| compound | symmetry | system | theory | result |
|---|---|---|---|---|
| BaHfSc3Se5 | #123 | - | ML-r2SCAN | predicted E_gap 0.0 eV |
| Ra2CuScO4 | #123 | at 300 K | ML-r2SCAN | lattice thermal conductivity κl in the absence of isotopic disorder 4 W/(m K) |